Learned estimates of DFT results for possibly hypothetical materials (not simulated directly).

[ML-r²SCAN] RhTmSn2O6 (space group P2_1/c) (remark: 4f levels left out): predicted band gap = 1.3 eV
[ML-r²SCAN] Au8Cu7In7La7 (space group P-62m): predicted band gap = 0.0 eV
[ML-r²SCAN] VFrO2 (space group Cmce): predicted band gap = 0.7 eV
[ML-r²SCAN] Be4B25Ir15W6 (space group F-43m): predicted band gap = 0.0 eV
[ML-r2SCAN+rVV10] Sn2TiN4 (space group P-3m1): predicted band gap = 0.9 eV
[ML-r²SCAN] HgCa4O5 (space group C2/m): predicted band gap = 2.2 eV
[ML-r²SCAN] PdTi4N2 (space group Cmcm): predicted band gap = 0.0 eV
[ML-r²SCAN] Zr5Si2Te2 (space group Cmce): predicted band gap = 0.0 eV
[ML-r²SCAN] Sr2BaBr6 (space group C2/c): predicted band gap = 5.0 eV
[ML-r²SCAN] HfBaSb2 (space group P4/nmm): predicted band gap = 0.0 eV
[ML-r²SCAN] Pd5C3In (space group P312): predicted band gap = 0.0 eV
[ML-r2SCAN+U] Fe2Si4O11 (space group P-1): predicted band gap = 3.0 eV
[ML-r2SCAN+rVV10] BaGe2Br6 (space group C2/m): predicted band gap = 2.7 eV
[ML-r²SCAN] SnGa2Au8 (space group C2/m): predicted band gap = 0.0 eV
[ML-r²SCAN] ZnTiSb (space group P4/nmm): predicted band gap = 0.0 eV
[ML-r2SCAN+rVV10] AgNAs (space group Pm): predicted band gap = 0.0 eV
[ML-r²SCAN] ReZn2NbTi2O12 (space group R3m): predicted band gap = 2.0 eV
[ML-r²SCAN] Sn4Mg7La3 (space group C2/m): predicted band gap = 0.0 eV
[ML-r²SCAN] AuZn4Al5 (space group P4/mmm): predicted band gap = 0.0 eV
[ML-r2SCAN+rVV10] Ga4Bi3As (space group P-43m): predicted band gap = 0.0 eV
[ML-r²SCAN] CaSb2Te4 (space group R-3m): predicted band gap = 0.8 eV
[ML-r²SCAN] Pt3Cu8Zn (space group R3m): predicted band gap = 0.0 eV
[ML-r²SCAN] Ir3FeNd2P4 (space group P-4m2) (remark: 4f levels left out): predicted band gap = 0.0 eV
[ML-GGA-PBEsol] AlTi3Si2 (space group P6_3/mmc): predicted band gap = 0.0 eV